Q: What does ML-r²SCAN give for the (11-3) surface of C12H12O2 (space group P21/c) (from the bulk band edges)?
A: The ionization energy is 5.58 eV.

Q: What does ML-r²SCAN give for the (100) surface of CaCrP4O12 (space group C2/c) (from the bulk band edges)?
A: The ionization energy is 5.03 eV.

Q: What does ML-HSE06 give for the (001) surface of Cs2Se5 (space group P212121) (from the bulk band edges)?
A: The ionization energy is 4.52 eV.

Q: What does ML-HSE06 give for ZnMn$_3$F$_8$ (130) (space group C222) (from the bulk band edges)?
A: The ionization energy is 7.30 eV.